ordered Hf2CuSi0.8Ge1.2 (P2, #3) | ML-r2SCAN meta-GGA | bulk modulus 147 GPa
Fe2SrS4 (I422, #97), S_{i} diffusion, path: the easiest | ML-HSE06 on a learned potential's paths | activation energy for migration 0.7 eV
CaTcSiO5 (C2/c), (100) surface | ML-r2SCAN meta-GGA | ionisation energy 5.2 eV
amorphous zinc indium oxide (Zn0.61In0.39O1.195) | ML-r²SCAN+rVV10 (remark: a learned potential made the glass) | density 6.2 g cm⁻³
SrRb3Cs3I8(10-11) surface (R-3m, #166) | ML-r²SCAN+rVV10 | E_surf 0.2 J/m^2
W3Ga4Nb4O22 (Cmm2, #35) | ML-r2SCAN meta-GGA | ε∞ (r2SCAN) 6.4
Ba2Pb(OH)6 (R-3) | ML-HSE06 hybrid DFT | predicted energy band gap 4.3 eV
1L SnS supported on Al (110) | ML-r²SCAN+rVV10 | Wad (unrelaxed) 0.9 J/m^2
R-3m Cs2O(0001) on Fm-3m Au(100) | ML-r²SCAN+rVV10 (remark: this method failed a lab check) | ideal work of separation (W_sep) 0.8 J/m^2
ordered Mg0.2Cd0.8O(105) surface (I-4m2, #119) | ML-r²SCAN+rVV10 | E_surf 1.3 J/m^2
InP(102) surface (P4/nmm, #129) | ML-r²SCAN+rVV10 | vacuum work function 4.6 eV
PdV6S2 (C2/m, #12), Pd–S exchange defect, charge: 0 | ML-r2SCAN meta-GGA | formation energy of a close antisite pair 1.2 eV